Estimated by a model fitted to DFT

CuSe2(010) deposited on bcc W(110); ML-r2SCAN+rVV10; work of separation 3.24 J/m2
CuInO2(01-12) deposited on V2O5(001); ML-r2SCAN+rVV10; work of separation 0.53 J/m2
K2Se3(100) deposited on As2Se3(010); ML-r2SCAN+rVV10; work of separation 0.29 J/m2
Pt3Si(110) deposited on NdCd(110); ML-r2SCAN+rVV10; work of separation 3.37 J/m2